Neural-network predictions:

When triclinic C6H4As4N2F8 (space group P-1) is calculated with ML-r2SCAN meta-GGA, the electronic contribution to the dielectric constant from r2SCAN is 2.8.
We ran ML-r2SCAN+rVV10 and HSE06 on triclinic C16H12Br2FeB8 (space group P-1) and found that its ion-clamped dielectric constant is 3.5.
When BP (space group F-43m) is calculated with ML-HSE06 hybrid DFT, the ion-clamped dielectric constant is 8.
We ran ML-HSE06 hybrid DFT on monoclinic Be16Po9Te3Se3S (space group Cm) and found that its ion-clamped dielectric constant is 7.2.
When monoclinic CuZnGaO3 (space group C2) is calculated with ML-r2SCAN meta-GGA, the electronic contribution to the dielectric constant from r2SCAN is 4.9.
When SiOF2 (space group Pnma) is calculated with ML-r2SCAN meta-GGA, the ion-clamped dielectric constant is 1.9.
When GeMo3N2O7 (space group C2) is calculated with ML-r2SCAN meta-GGA, the ion-clamped dielectric constant is 7.6.
We ran ML-r2SCAN+U and HSE06 on rhombohedral Mn2FeNbO6 (space group R3) and found that its ion-clamped dielectric constant is 5.3.
We ran ML-HSE06 hybrid DFT on orthorhombic BiCuF6 (space group Fmmm) and found that its ion-clamped dielectric constant is 3.4.
We ran ML-r2SCAN meta-GGA on monoclinic ZnHg2Se3 (space group P21/c) and found that its electronic contribution to the dielectric constant from r2SCAN is 10.
When orthorhombic ThMg2N2O8 (space group Ama2) is calculated with ML-r2SCAN meta-GGA, the electronic contribution to the dielectric constant from r2SCAN is 3.1.
We ran ML-r2SCAN meta-GGA on RaCu2O2 (space group I41/amd) and found that its ion-clamped dielectric constant is 5.4.